Formula & Space group & Functional & B/G \\
\hline
Hf$_{2}$Au$_{6}$As (hafnium gold arsenide) & Fm$\bar{3}$m, no. 225 & ML-DFT (r2SCAN) & 6.9 \\